Task: estimate the ML-r2SCAN+rVV10 with HSE06 band edges result for P42/mnm TaO2(100) on Fm-3m SrO(100) (remark: this method failed a lab check).
Answer: electron injection barrier 3.71 eV

Task: estimate the ML-r2SCAN+rVV10 with HSE06 band edges result for MoSi2 (110)/monolayer GaS (remark: this method failed a lab check).
Answer: electron injection barrier 0.54 eV

Task: estimate the ML-DFT-r2SCAN result for a (11-20)-oriented surface of Mg3SrO4 in #160.
Answer: ionization potential 4.14 eV

Task: estimate the ML-DFT-r2SCAN result for NaBaY(BO3)2 in R-3.
Answer: effective mass of holes 2.44 m_e

Task: estimate the ML-r2SCAN+rVV10 with HSE06 band edges result for monolayer HfS2 on In(001) (remark: this method failed a lab check).
Answer: electron injection barrier 0.27 eV

Task: estimate the ML model of a dielectric-dependent hybrid with spin–orbit coupling result for the Sr0.5Ba0.5HfO3/BiAlO3 heterojunction (substrate: PrScO3(001)) (remark: this method failed a lab check).
Answer: conduction band lineup (second layer measured from the first layer) -2.24 eV

Task: estimate the ML-HSE06 with spin–orbit coupling result for the GaSb0.375As0.625/In0.9375Al0.0625As0.125P0.875 heterojunction (substrate: GaAs(001)) (remark: this method failed a lab check).
Answer: valence band lineup (first layer measured from the second layer) 0.78 eV

Q: What does ML-r2SCAN+rVV10 with HSE06 band edges give for Pd (100)/monolayer ZrNCl (remark: this method failed a lab check)?
A: The electron injection barrier is 0.20 eV.